formula, symmetry, system, functional, scalar surface stress ½ Tr f (positive if tensile) [N/m]
indium iron selenide (In4FeSe4), #205, (1 1 1)-oriented surface, ML-r²SCAN, 0.24
(0 1 0)-oriented dipotassium molybdate surface, #62, -, ML-r²SCAN, 0.02
Y3Pd2, I4/mcm, (001) surface, ML-r²SCAN, 0.47
palladium indium phosphide (Pd5InP), #123, (0 0 1)-oriented surface, ML-r²SCAN, 1.31
Zn2Fe2Ge2C, C2/m, (100) surface, ML-r²SCAN, 0.62
(3 1 1)-oriented intermetallic MgPdBi surface, #216, -, ML-r²SCAN, 0.52
(0001)-oriented NaLi2TlGa2O6 surface, #162, -, ML-r²SCAN, -0.63
lanthanum manganese iron silicide (La3Mn30Fe8Si7), #5, (1 0 0)-oriented surface, ML-r²SCAN, 0.58